compound; theory; remark; result
β-Ga2O3/β-Al1.25Ga0.75O3 interface, pseudomorphic on β-AlGaO3(001); an ML model of a dielectric-dependent hybrid+SOC; this method failed a lab check; conduction band lineup (β-Al1.25Ga0.75O3 measured from β-Ga2O3) 1.21 eV
potassium niobate/Y0.5Bi0.5Al0.25Sc0.75O3 interface, pseudomorphic on AgNbO3(001); an ML model of a dielectric-dependent hybrid+SOC; this method failed a lab check; conduction band lineup (Y0.5Bi0.5Al0.25Sc0.75O3 measured from KNbO3) 2.17 eV
β-Al0.75In0.5Ga0.75O3/β-AlGaO3 interface, pseudomorphic on β-Ga2O3(−201); an ML model of a dielectric-dependent hybrid+SOC; this method failed a lab check; conduction band lineup (β-AlGaO3 measured from β-Al0.75In0.5Ga0.75O3) 0.63 eV
Sr0.5Pb0.5HfO3/LaSc0.25Y0.75O3 interface, pseudomorphic on SrTiO3(001); an ML model of a dielectric-dependent hybrid+SOC; this method failed a lab check; conduction band lineup (LaSc0.25Y0.75O3 measured from Sr0.5Pb0.5HfO3) 2.16 eV